Machine-learning estimates for real and hypothetical materials (not simulated directly)

When C17H22O5Cr (P1, #1) is calculated with ML-r²SCAN+rVV10, the predicted bandgap is 3.20 eV.